germanium–a-CaO interface by ML-r2SCAN with hybrid band edges (remark: a learned potential made the glass; this method failed a lab check) -> conduction-band offset ΔE_c (CaO relative to Ge) 2.0 eV